Estimated by a model fitted to DFT

According to ML-estimated r2SCAN+rVV10, Pd3Te2 (110) [Cmcm] on a Tb2O2Te (101) [I4/mmm] substrate (remark: this method failed a lab check: work of separation) has an interfacial work of separation of 1.1 J/m².

At the ML-estimated r2SCAN+rVV10 level, HfIr3 (111) [Pm-3m] on a Ba3V2O8 (0001) [R-3m] substrate (remark: this method failed a lab check: work of separation) shows an interfacial work of separation of 1.1 J/m².

At the ML-estimated r2SCAN+rVV10 level, Fm-3m Cu(100) on Pnma Sr2Ge(001) (remark: this method failed a lab check: work of separation) shows an interfacial work of separation of 1.6 J/m².

According to ML-estimated r2SCAN+rVV10, I4/m Nb4N5(001) on Pm-3m TbZn(100) has an interfacial work of separation of 3.2 J/m².

According to ML-estimated r2SCAN+rVV10, Y2BiO2 (001) [I4/mmm] on a LuMg (100) [Pm-3m] substrate has an interfacial work of separation of 3 J/m².

According to ML-estimated r2SCAN+rVV10, SrPd5 (10-10) [P6/mmm] on a Bi2MoO6 (110) [Pca2_1] substrate (remark: this method failed a lab check: work of separation) has an interfacial work of separation of 1.6 J/m².

At the ML-estimated r2SCAN+rVV10 level, NbIr (101) [P4/mmm] on a NaBr (100) [Fm-3m] substrate (remark: this method failed a lab check: work of separation) shows an interfacial work of separation of 0.6 J/m².

At the ML-estimated r2SCAN+rVV10 level, FeF2 (101) [P4_2/mnm] on an Ag2SO4 (111) [Fddd] substrate shows an interfacial work of separation of 0.6 J/m².

At the ML-estimated r2SCAN+rVV10 level, Immm CsS(011) on P-3m1 MgBe2N2(10-11) shows an interfacial work of separation of 0.3 J/m².

At the ML-estimated r2SCAN+rVV10 level, 4H SiC(0001)A on R-3m NaRhO2(0001) shows an interfacial work of separation of 1.1 J/m².

At the ML-estimated r2SCAN+rVV10 level, PdGe (111) [Pnma] on a Tc (10-10) [P6_3/mmc] substrate shows an interfacial work of separation of 3.8 J/m².

At the ML-estimated r2SCAN+rVV10 level, Y3Ge4 (001) [Cmcm] on a Li3Sb (110) [Fm-3m] substrate (remark: this method failed a lab check: work of separation) shows an interfacial work of separation of 1.1 J/m².

According to ML-estimated r2SCAN+rVV10, RbF (100) [Fm-3m] on an IrP3 (100) [Im-3] substrate has an interfacial work of separation of 0.3 J/m².

According to ML-estimated r2SCAN+rVV10, V2C (110) [Pbcn] on a GaF3 (01-12) [R-3c] substrate (remark: this method failed a lab check: work of separation) has an interfacial work of separation of 2.6 J/m².

According to ML-estimated r2SCAN+rVV10, In(101) on Ti-ended TiB2(0001) (aluminium diboride structure) (remark: this method has passed no lab check, and failed one on pairs that react) has an interfacial work of separation of 3.4 J/m².

According to ML-estimated r2SCAN+rVV10, TbZn (100) [Pm-3m] on a RbDyO2 (0001) [R-3m] substrate (remark: this method failed a lab check: work of separation) has an interfacial work of separation of 0.7 J/m².

According to ML-estimated r2SCAN+rVV10, CuCl (110) [F-43m] on a Bi2TeO6 (010) [Cmce] substrate has an interfacial work of separation of 0.3 J/m².

At the ML-estimated r2SCAN+rVV10 level, NbN (10-11) [P-6m2] on a ScGe (001) [Cmcm] substrate shows an interfacial work of separation of 2.5 J/m².

At the ML-estimated r2SCAN+rVV10 level, Hf3AlN (001) [Cmcm] on a V8N (110) [P4_2/mnm] substrate shows an interfacial work of separation of 4.1 J/m².

At the ML-estimated r2SCAN+rVV10 level, TiAl (101)/CoSi2 (111) (fluorite structure) (remark: this method has passed no lab check, and failed one on pairs that react) shows an interfacial work of separation of 3.5 J/m².

At the ML-estimated r2SCAN+rVV10 level, SrSn (010) [Cmcm] on a Sb2Te (0001) [P-3m1] substrate shows an interfacial work of separation of 0.8 J/m².

At the ML-estimated r2SCAN+rVV10 level, Al(001) on SrO-ended SrTiO3(001) (cubic perovskite structure) (remark: this method failed a lab check: a work of adhesion's change between two substrates) shows an interfacial work of separation of 0.9 J/m².

At the ML-estimated r2SCAN+rVV10 level, CrB4 (001) [Pnnm] on a Pt2Si (101) [I4/mmm] substrate shows an interfacial work of separation of 3.2 J/m².

According to ML-estimated r2SCAN+rVV10, PtSn (10-11) [P6_3/mmc] on a Pt2Ge (10-10) [P-62m] substrate has an interfacial work of separation of 2.7 J/m².

At the ML-estimated r2SCAN+rVV10 level, R-3m Y2C(10-14) on Pna21 MgSiN2(010) (remark: this method failed a lab check: work of separation) shows an interfacial work of separation of 2.9 J/m².

At the ML-estimated r2SCAN+rVV10 level, Sm (0001) [P6_3/mmc] on a Ti3SiC2 (0001) [P6_3/mmc] substrate shows an interfacial work of separation of 3.5 J/m².

At the ML-estimated r2SCAN+rVV10 level, Ni3N (0001) [P6_322] on a Ta2N (0001) [P-31m] substrate shows an interfacial work of separation of 6.1 J/m².

According to ML-estimated r2SCAN+rVV10, Co (10-10) [P6_3/mmc] on a Si3N4 (10-10) [P6_3/m] substrate (remark: this method failed a lab check: work of separation) has an interfacial work of separation of 2.8 J/m².

According to ML-estimated r2SCAN+rVV10, Cr5B3 (001) [I4/mcm] on a Mg2Si (111) [Fm-3m] substrate (remark: this method failed a lab check: work of separation) has an interfacial work of separation of 2.9 J/m².

At the ML-estimated r2SCAN+rVV10 level, Fm-3m Rb2O(100) on P41212 SiO2(001) shows an interfacial work of separation of 3.7 J/m².

According to ML-estimated r2SCAN+rVV10, Al (111) [Fm-3m] on a Rb2S (111) [Fm-3m] substrate (remark: this method failed a lab check: work of separation) has an interfacial work of separation of 0.3 J/m².

According to ML-estimated r2SCAN+rVV10, LaNbO4 (110) [C2/c] on a BiNbO4 (110) [Pnna] substrate has an interfacial work of separation of 1.2 J/m².